Machine-learning estimates, not calculations

At the ML-estimated HSE06 level, Al on Sn's site next to Ni on Sn's site in rutile SnO2 [P42/mnm] (remark: shallow levels aren't counted) shows a transition level above valence band (+1/0) of 0.47 eV.
According to ML-estimated HSE06, the Hf<sub>i</sub>-Y<sub>Hf</sub> complex in monoclinic ordered Hf<sub>0.5</sub>Zr<sub>0.5</sub>O<sub>2</sub> [Pc] (an ordered alloy) has a binding energy (positive if they attract) (Y_Hf(-1) + Hf_i(+1) → Y_Hf–Hf_i(0)) of 0.45 eV.